Estimated by a model fitted to DFT

[surrogate DFT-HSE06] 4H-silicon carbide, pair made of substitutional Cl on the C site and N in an interstitial position: association energy ((Cl_C-N_i)• formed from Cl_C•• + N_i′, positive if bound) = 2.05 eV
[estimated DFT-HSE06] wurtzite gallium nitride (space group P6_3mc), pair made of substitutional Sn on the Ga site and interstitial N: association energy (E_F at the CBM, positive if bound) = 0.68 eV